Machine-learning estimates, not calculations

ML-estimated r²SCAN+rVV10 predicts that a ThNi2(10-11)/CuAl(10-1) stack has a W_sep of 3.1 J/m2.
ML-estimated r²SCAN+rVV10 predicts that an iron(100)/lead selenide (111) stack (remark: this method failed a lab check: work of separation) has a W_sep of 1.5 J/m2.